Estimated by a model fitted to DFT

estimated r2SCAN+rVV10 predicts that Ir(001) on top of LaInO3(100) (remark: this method failed a lab check: a work of adhesion's change between two substrates) has a work of separation of 2.42 J/m2.

estimated r2SCAN+rVV10 gives YNi2(111)/Ta5N6(0001) a work of separation of 4.62 J/m2.

estimated r2SCAN+rVV10 predicts that Nb3Sn(110)/Te(10-10) (remark: this method failed a lab check: work of separation) has a work of separation of 3.76 J/m2.

estimated r2SCAN+rVV10 predicts that FeCo(110)/Ta2C(01-11) has a work of separation of 4.49 J/m2.

estimated r2SCAN+rVV10 predicts that Fm-3m PbS(110) on P-4m2 InGaAs2(001) [zincblende (100)] has a work of separation of 0.75 J/m2.

estimated r2SCAN+rVV10 predicts that Hf(0001) on top of HfC(110) (remark: this method has passed no lab check, and failed one on pairs that react) has a work of separation of 4.74 J/m2.

estimated r2SCAN+rVV10 predicts that Cu(111) on top of LaScO3(001) (remark: this method failed a lab check: a work of adhesion's change between two substrates) has a work of separation of 1.21 J/m2.

estimated r2SCAN+rVV10 gives NdPt2(111)/VRh3(111) a work of separation of 3.82 J/m2.

estimated r2SCAN+rVV10 predicts that Fd-3m LaPt2(110) on P63/mmc Ti(0001) has a work of separation of 4 J/m2.

estimated r2SCAN+rVV10 gives HfMo2(110)/NiSb2(110) a work of separation of 3.76 J/m2.

estimated r2SCAN+rVV10 predicts that NdAlO3(01-12)/TaON(100) has a work of separation of 2.26 J/m2.

estimated r2SCAN+rVV10 gives SrZn2P2(10-11)/orthorhombic BaTiO3(100) a work of separation of 1.23 J/m2.